| Compound | Functional | Remark | Φm,eff [eV] |
|---|---|---|---|
| Sc3Os on amorphous ZrO2 with 7 O/nm² between them | ML-DFT (r2SCAN) | a learned potential made the glass; this method failed a lab check | 3.50 |
| a-ZrO2–crystalline Rh3Ni interface | ML-DFT (r2SCAN) | a learned potential made the glass; this method failed a lab check | 4.79 |
| a-Al2O3–crystalline Sc3AlN4 interface | ML-DFT (r2SCAN) | a learned potential made the glass; this method failed a lab check | 3.72 |
| a-HfO2–BiSc interface | ML-DFT (r2SCAN) | a learned potential made the glass; this method failed a lab check | 3.40 |
| WSi3 on amorphous ZrO2 | ML-DFT (r2SCAN) | a learned potential made the glass; this method failed a lab check | 3.96 |
| TiMn on amorphous HfO2 | ML-DFT (r2SCAN) | a learned potential made the glass; this method failed a lab check | 3.60 |
| BiPb on amorphous HfSiO4 | ML-DFT (r2SCAN) | a learned potential made the glass; this method failed a lab check | 4.30 |
| a-SiO2–Tl3Al interface | ML-DFT (r2SCAN) | a learned potential made the glass; this method failed a lab check | 3.72 |
| CrCu on amorphous HfO2 | ML-DFT (r2SCAN) | a learned potential made the glass; this method failed a lab check | 3.93 |
| BaSn on amorphous HfO2 | ML-DFT (r2SCAN) | a learned potential made the glass; this method failed a lab check | 3.29 |
| largely disordered Si on amorphous Al2O3 with 2 O/nm² between them | ML-DFT (r2SCAN) | a learned potential made the glass; this method failed a lab check | 3.92 |
| a-ZrO2–NiSc interface | ML-DFT (r2SCAN) | a learned potential made the glass; this method failed a lab check | 3.62 |
| a-ZrO2–crystalline Ti3HfC4 interface | ML-DFT (r2SCAN) | a learned potential made the glass; this method failed a lab check | 4.65 |
| a-Al2O3–crystalline NbPtN2 interface, with 7 interfacial O atoms per nm² | ML-DFT (r2SCAN) | a learned potential made the glass; this method failed a lab check | 6.00 |
| a-HfO2–GaW interface | ML-DFT (r2SCAN) | a learned potential made the glass; this method failed a lab check | 3.94 |
| a-HfSiO4–largely disordered Pb3Ti interface, with 4.5 interfacial O atoms per nm² | ML-DFT (r2SCAN) | a learned potential made the glass; this method failed a lab check | 4.48 |